Formula, Symmetry, System, Theory, Remark, Result
Mo2NaO8Yb (120), I-4, from the bulk band edges, ML-r²SCAN, -, ionization potential 7.58 eV
Pm-3m ErMg(100) on Im-3m W(110), -, -, ML-r2SCAN+rVV10, this method failed a lab check, separation work 3.33 J/m^2
Ca2O3Pd (101), Immm, from the bulk band edges, ML-HSE, -, ionization potential 3.42 eV
AcO6SbSr2, P21/c, "H interstitial defect, in the growth that favours it most", ML-r2SCAN with HSE06 band edges, further charges may be stable, energy of defect formation with the Fermi level at the gap centre 0.71 eV